Neural-network predictions for real and hypothetical materials (not calculations)

The Si<sub>V</sub> defect in Ba<sub>3</sub>V<sub>2</sub>O<sub>8</sub> (barium vanadium oxide) in R-3m was studied in ML-HSE06 (remark: further charges may be stable), where its transition level ε(0/−1) measured from the VBM equals 1.17 eV. The Cr<sub>In</sub> defect in In<sub>2</sub>Te<sub>3</sub> (indium telluride) in I4<sub>1</sub>md was studied in ML-r2SCAN+rVV10 with HSE06 band edges (remark: further charges may be stable), where its transition level ε(0/−1) measured from the VBM equals 0.97 eV. Within ML-r2SCAN with HSE06 band edges, the Cl<sub>S</sub> defect in GeS<sub>2</sub> in I-42d (remark: further charges may be stable) is found to have a transition level ε(0/−1) measured from the VBM of 2.21 eV. Within ML-DD-RSH-CAM, the Vac<sub>S</sub> defect in ThCd<sub>2</sub>Se<sub>2</sub>S<sub>2</sub> in P3m1 (remark: further charges may be stable) is found to have a transition level ε(0/−1) measured from the VBM of 2.67 eV. O vacancy in La2SiO5 in C2/c was studied in ML-DD-RSH-CAM (remark: further charges may be stable), where its transition level ε(0/−1) measured from the VBM equals 7.02 eV. The Li<sub>Sr</sub> defect in SrLaSbTe in R3m was studied in ML-DD-RSH-CAM (remark: further charges may be stable), where its transition level ε(0/−1) measured from the VBM equals 0.00 eV. Within ML-HSE06, the Vac<sub>In</sub> defect in Ca<sub>3</sub>Zr<sub>6</sub>InN<sub>11</sub> (calcium zirconium indium nitride) in Cmcm (remark: further charges may be stable) is found to have a transition level ε(0/−1) measured from the VBM of 0.48 eV. Within ML-r2SCAN+rVV10 with HSE06 band edges, the Vac<sub>Ga</sub> defect in Ga<sub>35</sub>Bi<sub>5</sub>Sb<sub>24</sub>As<sub>16</sub> in C222<sub>1</sub> (remark: further charges may be stable) is found to have a transition level ε(0/−1) measured from the VBM of 0.01 eV. Within ML-HSE06, As on S's site in Rb2Pd3S4 in Fddd (remark: further charges may be stable) is found to have a transition level ε(0/−1) measured from the VBM of 1.01 eV. Within ML-r2SCAN+rVV10 with HSE06 band edges, the P<sub>i</sub> defect in Al<sub>26</sub>BP<sub>27</sub> in F-43m (remark: further charges may be stable) is found to have a transition level ε(0/−1) measured from the VBM of 1.43 eV. Within ML-r2SCAN with HSE06 band edges, the Mg<sub>Al</sub> defect in hexagonal SrAl<sub>2</sub>O<sub>4</sub> in P6<sub>3</sub> (remark: further charges may be stable) is found to have a transition level ε(0/−1) measured from the VBM of 1.67 eV. Zirconium-site vanadium in HfZrON<sub>2</sub> in I4mm was studied in ML-r2SCAN with HSE06 band edges (remark: further charges may be stable), where its transition level ε(0/−1) measured from the VBM equals 2.22 eV. Within ML-r2SCAN with HSE06 band edges, the Nb<sub>Cu</sub> defect in Cu<sub>3</sub>TaS<sub>4</sub> (copper tantalum sulfide) in Pmn2<sub>1</sub> (remark: further charges may be stable) is found to have a transition level ε(0/−1) measured from the VBM of 1.82 eV. Within ML-DD-RSH-CAM, the Sr<sub>Tc</sub> defect in SrTcO<sub>3</sub> (strontium technetium oxide) in Pm-3m (remark: further charges may be stable) is found to have a transition level ε(0/−1) measured from the VBM of 1.12 eV. Within ML-HSE06, the O<sub>i</sub> defect in Sn<sub>5</sub>O(VO<sub>4</sub>)<sub>6</sub> in R-3 (remark: further charges may be stable) is found to have a transition level ε(0/−1) measured from the VBM of 2.73 eV. Within ML-DD-RSH-CAM, F vacancy in ZnInVO4F2 in Pna21 (remark: further charges may be stable) is found to have a transition level ε(0/−1) measured from the VBM of 5.36 eV.